Estimated by a model fitted to DFT

film of orthorhombic CrB(111) on monoclinic HgCdO2(100) by surrogate r2SCAN+rVV10 (remark: this method failed a lab check: work of separation) => ideal work of separation (W_sep) 1.8 J/m2
film of cubic Co2MnGa(110) on cubic ScPt3(111) by surrogate r2SCAN+rVV10 => ideal work of separation (W_sep) 4 J/m2
film of tetragonal CuAlS2(101) on cubic ZnAl2O4(110) by surrogate r2SCAN+rVV10 => ideal work of separation (W_sep) 1.5 J/m2
film of tetragonal TiAl(101) on fcc Pd(100) by surrogate r2SCAN+rVV10 => ideal work of separation (W_sep) 4.9 J/m2